Surrogate-model predictions for real and hypothetical materials:

BaMoON2 in Pna21 by ML-r²SCANh (remark: without LO-TO splitting) → top zone-centre optical mode 1017 cm⁻¹